These calculated values have been blurred a little, so none is exact

1. wurtzite GaN (P63mc), N vacancy: approximate HSE06 ε(+3/+1) above the valence band maximum 0.11 eV